README: all listed values are machine-learned estimates of what the stated method would give and should not be cited as calculations or measurements. Some random noise has been added.

The predicted pair binding strength (energy by which the neutral pair lies below its separate neutral constituents) for Li at a site normally held by Al adjacent to an extra Ta atom between lattice sites in Al2O3 (C2/m), using estimated HSE06, is about 9.7 eV.
Next is interstitial Na as a nearest neighbour of a single Si vacancy in SiGe (F-43m) (remark: all defects neutral), where estimated HSE06 puts the defect-pair binding energy at about 1.7 eV.
For reference, the estimated HSE06 neutral-pair binding energy for the Nb-on-Si substitution paired with the Mn_i defect at nearest-neighbour distance in Si is 1.5 eV.
Question: For one Sc atom in an interstitial position at the boundary between Si(110) and a film of GdSi2 (ThSi2 type) (remark: an idealized interface), what is the dopant segregation energy (best interface site relative to the semiconductor interior, negative if the interface is preferred) in estimated r2SCAN? Answer: -2.6 eV.
[estimated HSE06] The defect binding energy (pair and separate parts all uncharged, positive means bound) for one Sr atom in place of a host Mo atom in the first coordination shell of Ag on the Mo sublattice in monolayer MoS2 is 0.7 eV.
Estimated r2SCAN | a single Co interstitial in the interfacial region of K/Si(001) (remark: an idealized interface) | dopant segregation energy (positive if the dopant prefers the semiconductor interior to every interface site) | -1.12 eV
Estimated r2SCAN+rVV10 predicts the work of separation (relaxed, with the impurity staying on whichever surface gives the lower energy) for the Pd(111)-on-polar orthorhombic hafnia-type ZrO2(210) interface carrying 12.9 C atoms per square nanometre (remark: this method failed a lab check: a work of adhesion's change between two substrates) to be 0.7 J/m².
Estimated complex binding energy (sum of the two neutral formation energies minus that of the neutral pair) for the first-neighbour pair formed by an extra Cr atom between lattice sites and Fe occupying one Cu site in cuprite Cu2O (estimated HSE06): 2.54 eV.
Within the estimated r2SCAN approximation, the segregation energy (best interface site versus semiconductor bulk, negative values favour pile-up) for one Cu atom in an interstitial position sitting between the MoSi2 film and the Ge(001) surface (remark: an idealized interface) takes the value about -1.6 eV.
At the estimated r2SCAN level, the segregation energy (dopant energy at the best interface site minus that inside the semiconductor) for the Ti interstitial at the junction of La and Ge(001) (remark: an idealized interface) is -2.9 eV.
For a system consisting of germanium containing C substituting for Ge and the H-on-Ge substitution as nearest neighbours (remark: all defects neutral), the estimated HSE06 binding energy is 0.2 eV.
Estimated pair stabilization energy (energy saved by combining two neutral defects into a neutral complex) for the nearest-neighbour pair of substitutional As on the Te site and an extra Pt atom between lattice sites in ZnTe (estimated HSE06): 2.02 eV.
Estimated HSE06 binding energy (drop in energy from two distant neutral defects to one neutral pair) for a defect pair in SiGe (F-43m) with a single Cd atom replacing Ge next to Au occupying one Si site: 1.1 eV.
In this work, the binding energy for θ-Al2O3 with Si occupying one Al site sitting right next to W at an interstitial site (remark: all defects neutral) at the estimated HSE06 level is 0.03 eV.
Note that the estimated r2SCAN best-site segregation energy (interface minus semiconductor interior) for one O atom in an interstitial position where amorphous B0.9Hf0.1O1.55 meets Si(001) (remark: an idealized interface; a learned potential made the glass) is -1.1 eV.
